ML-r2SCAN+rVV10 predicts that Rh(111) deposited on TiSi2(001) (C54 type) (remark: this method failed a lab check) has a work of separation W_sep of 5.18 J/m².
ML-r2SCAN+rVV10 predicts that Os(0001) deposited on La-terminated X1 oxyorthosilicate-type La2SiO5(010) (remark: this method failed a lab check) has a work of separation W_sep of 1.14 J/m².
ML-r2SCAN+rVV10 predicts that Cr(110) deposited on TiSi-terminated Mn5Si3-type Ti5Si3(0001) (remark: this method failed a lab check) has a work of separation W_sep of 3.74 J/m².
ML-r2SCAN+rVV10 predicts that Pt3Sn(111) deposited on ζ-Fe2N-type Mo2C(101) (remark: this method failed a lab check) has a work of separation W_sep of 3.57 J/m².
ML-r2SCAN+rVV10 predicts that Zn(0001) deposited on molybdenum disilicide-type WSi2(001) (remark: this method failed a lab check) has a work of separation W_sep of 1.85 J/m².
ML-r2SCAN+rVV10 predicts that Ag(001) deposited on monazite-type LaPO4(010) (remark: this method failed a lab check) has a work of separation W_sep of 0.51 J/m².
ML-r2SCAN+rVV10 predicts that Pt(001) deposited on bixbyite-type Y2O3(110) (remark: this method failed a lab check) has a work of separation W_sep of 1.76 J/m².
ML-r2SCAN+rVV10 gives CuAu(101) on Al2O3(0001) (corundum structure) (remark: this method failed a lab check) a work of separation W_sep of 1.07 J/m².
ML-r2SCAN+rVV10 predicts that Re(0001) deposited on monazite-type LaPO4(010) (remark: this method failed a lab check) has a work of separation W_sep of 0.79 J/m².
ML-r2SCAN+rVV10 predicts that TiN(001) on C-ended Ti3AlC(001) (antiperovskite structure) (remark: this method failed a lab check) has a work of separation W_sep of 2.18 J/m².
ML-r2SCAN+rVV10 predicts that Nb(110) deposited on W-terminated tungsten carbide-type WC(0001) (remark: this method failed a lab check) has a work of separation W_sep of 5.22 J/m².
ML-r2SCAN+rVV10 gives Ca(111) on WSi2(101) (molybdenum disilicide structure) (remark: this method failed a lab check) a work of separation W_sep of 2.51 J/m².
ML-r2SCAN+rVV10 gives Al(111) deposited on MnP-type NiGe(011) (remark: this method failed a lab check) a work of separation W_sep of 2.01 J/m².
ML-r2SCAN+rVV10 gives Pt(001) on SiO2(101) (α-cristobalite structure) (remark: this method failed a lab check) a work of separation W_sep of 0.37 J/m².
ML-r2SCAN+rVV10 predicts that K(110) on MgAl2O4(001) (spinel structure) (remark: this method failed a lab check) has a work of separation W_sep of 0.28 J/m².
ML-r2SCAN+rVV10 gives Cd(0001) deposited on Zr-terminated aluminium diboride-type ZrB2(0001) (remark: this method failed a lab check) a work of separation W_sep of 2.82 J/m².
ML-r2SCAN+rVV10 gives Sr(111) deposited on Sr-terminated orthorhombic perovskite-type SrSnO3(010) (remark: this method failed a lab check) a work of separation W_sep of 1.21 J/m².
ML-r2SCAN+rVV10 predicts that TiN(001) deposited on ZrO2(101) (tetragonal zirconia type) (remark: this method failed a lab check) has a work of separation W_sep of 1.45 J/m².
ML-r2SCAN+rVV10 predicts that Bi(0001) deposited on fluorite-type PbF2(110) (remark: this method failed a lab check) has a work of separation W_sep of 0.23 J/m².
ML-r2SCAN+rVV10 predicts that Be(0001) on Y-ended YB2(0001) (aluminium diboride structure) (remark: this method failed a lab check) has a work of separation W_sep of 3.13 J/m².
ML-r2SCAN+rVV10 predicts that CoAl(110) deposited on rock salt-type NbN(110) (remark: this method failed a lab check) has a work of separation W_sep of 3.35 J/m².
ML-r2SCAN+rVV10 predicts that Sn(100) deposited on rock salt-type NbN(110) (remark: this method failed a lab check) has a work of separation W_sep of 2.03 J/m².
ML-r2SCAN+rVV10 gives CuPd(110) deposited on TiSi2(111) (C54 type) (remark: this method failed a lab check) a work of separation W_sep of 3.43 J/m².
ML-r2SCAN+rVV10 predicts that Sn(100) deposited on Co2Si-type Ni2Si(100) (remark: this method failed a lab check) has a work of separation W_sep of 2.13 J/m².